Approximate values from a learned model for possibly hypothetical materials.

When ordered LaFeGa0.5Al0.5Ge in P1 is calculated with ML-DFT-r2SCAN, the shear elastic modulus is 47 GPa.
We ran ML-DFT-r2SCAN on SrLu2Se4 in Pnma and found that its shear elastic modulus is 32 GPa.
When SrYTi8C3P7 in P2/m is calculated with ML-DFT-PBEsol, the shear elastic modulus is 73 GPa.
When NaCa2O4B in P2_1/c is calculated with ML-DFT-r2SCAN, the shear elastic modulus is 44 GPa.
When GaZn6Al4Ti3As in P3m1 is calculated with ML-DFT-r2SCAN, the shear elastic modulus is 60 GPa.
We ran ML-DFT-r2SCAN on CoAlBa6 in Iba2 and found that its shear elastic modulus is 6 GPa.
We ran ML-DFT-r2SCAN on Al4LaSr3O12 in Im-3m and found that its shear elastic modulus is 104 GPa.
We ran ML-r2SCAN+rVV10 on SnCu3K12Cl6O10 in P-1 and found that its shear elastic modulus is 14 GPa.
When Cs5Ta3Hg2I2Br14 in P-3 is calculated with ML-DFT-r2SCAN, the shear elastic modulus is 5 GPa.
We ran ML-DFT-r2SCAN on Sc2Cr2Si2B3Ru3 in Pm and found that its shear elastic modulus is 126 GPa.
We ran ML-DFT-r2SCAN on Ga6Cu6Sn in Immm and found that its shear elastic modulus is 48 GPa.
When ordered Zn0.8Cd0.2Se in P3m1 is calculated with ML-r2SCAN+rVV10, the shear elastic modulus is 24 GPa.